Machine-learning estimates, not calculations

compound	space group	system	theory	remark	result
wurtzite ZnO	P6_3mc	pair made of a Si atom occupying an O lattice site and a Be interstitial defect	surrogate HSE	shallow levels aren't counted	transition level below conduction band (+4/+2) 2.31 eV
diamond-cubic Ge	Fd-3m	Sb on Ge's site next to interstitial Mn	estimated HSE	shallow levels aren't counted	transition level below conduction band (+2/+1) 0.39 eV
diamond cubic Si	-	pair made of a Cr interstitial defect and a Fe interstitial defect	ML-HSE	shallow levels aren't counted	transition level below conduction band (+1/0) 0.11 eV
β-Ga2O3	C2/m	pair made of a Be atom occupying a Ga lattice site and a Mo atom occupying a Ga lattice site	ML-predicted HSE	shallow levels aren't counted	transition level below conduction band (+1/0) 1.7 eV